Predictions of a model fitted to DFT for possibly hypothetical materials (not first-principles results).

orthorhombic Mn10Nb2Ga2Sn3W3 in Cmce, orthorhombic / ML-r2SCAN / unscreened free-carrier plasma energy ħω_p 2.34 eV